Within ML-DFT-r2SCAN, Pd2TiCu (No. 123) is found to have an ωp,max of 4.85 eV.

Within ML-DFT-r2SCAN, Ba2Ag3CuSb4 (No. 115) is found to have an ωp,max of 5.06 eV.

Within ML-DFT-r2SCAN, Ce2Mg6Si3 (No. 189) is found to have an ωp,max of 1.37 eV.

Within ML-DFT-r2SCAN, Mn3Pd3Au2 (No. 65) is found to have an ωp,max of 4.43 eV.